{"compound": "C₁₄H₂₀CoNaN₄O₁₂", "space_group": "P-1, #2", "system": "(010) surface, from the bulk band edges", "method": "ML-HSE06", "ionization energy [eV]": 6.22}
{"compound": "Ba₂Hf₃K₆Np₃O₂₄Pb₂", "space_group": "Pnma, #62", "method": "ML-r2SCAN", "electronic permittivity by r2SCAN": 4.78}
{"compound": "Cr", "space_group": "Im-3m", "system": "dilute Pd solute", "method": "ML-r2SCAN", "heat of solution from its element [eV]": 0.51}
{"compound": "Ba₂P₄Si", "space_group": "I-42d, #122", "method": "ML-r2SCAN", "mean electron effective mass [m_e]": 0.93}
{"compound": "film of a-ZrO₂ on ML WS₂", "method": "ML-r²SCAN with hybrid band edges", "remark": "a learned potential made the glass; this method failed a lab check", "electron barrier [eV]": 1.41}
{"compound": "film of YPt₂(110) (Fd-3m) on ZrMo₂O₈(001) (C2/c)", "method": "ML-r²SCAN+rVV10 with HSE06 band edges", "remark": "this method failed a lab check", "electron barrier [eV]": 0.42}
{"compound": "AuBa₃F₃₂La₈", "space_group": "Cm, #8", "method": "ML-HSE06", "estimated band gap [eV]": 2.90}
{"compound": "Ru₂Si contact to InAlP₂(110)", "method": "ML-r2SCAN", "interface energy [J/m²]": 0.71}